ML estimates for materials that may not exist

We ran ML-DFT-HSE06 on monoclinic K₂GeH₄ (space group No. 12) and found that its predicted bandgap is 2.95 eV.
When orthorhombic Sr₂PtGe₃ (space group No. 25) is calculated with ML-DFT-r2SCAN, the rigidity modulus is 35.0 GPa.